Estimates, from a fitted model

Columns: ML-estimated thermal conductivity k [W/(cm K)]; ML-estimated melting point [kelvin]
K0.96Rb0.04La2TaO6 | 0.0187, 2184
Ga0.02Pb0.98Te (gallium lead telluride) | 0.0192, 1168
Tb1.68Ca3.32Ge4 | 0.069, 1726
Cu0.18Hf0.92Y0.08Se2 (copper hafnium yttrium selenide) | 0.0110, 1703
CuIn0.96Te1.95S0.05 | 0.0327, 1045
Ba0.72Sr0.28F2 (barium strontium fluoride) | 0.0311, 1568
PSe5 | 0.0138, 499
KCdP (potassium cadmium phosphide) | 0.0348, 1133
ZnPd2As4 | 0.094, 1005
AlGeTe3 | 0.0105, 905
Co5Si4Al | 0.232, 1689
PdSe1.5Te0.5 (C2/c) | 0.0330, 916
Br3N (P63/m) | 0.0135, 244
MnHg3F8 (manganese mercury fluoride) | 0.0113, 837
SrFBaBiS3 | 0.0078, 1401
Ga1.8Cu0.2S2.9 (gallium copper sulfide) | 0.0299, 1345
In2FeS3.84Se0.16 | 0.0209, 1359
Mg2Ge0.28Si0.72 | 0.0400, 1346
Sr(NiAl2)2 | 0.315, 1401
Y4Sr2As5 | 0.0255, 2145
BeGa1.99Cr0.01O4 | 0.123, 1926
ZrCoAs (zirconium cobalt arsenide) (F-43m, #216) | 0.135, 1987
Cu3.01Sb0.89As0.12Te0.15Se3.83 | 0.0208, 861
Ti0.9063Ge0.1007Se2 | 0.0212, 1343